# Estimates from a network trained on simulations for possibly hypothetical materials

[ML-DFT (r2SCAN)] Dy5CoBi2B4O18 [P-3]: electron band mass = 9 m₀
[ML-DFT (r2SCAN)] La4Al6O15 [C2/c]: electron band mass = 0.6 m₀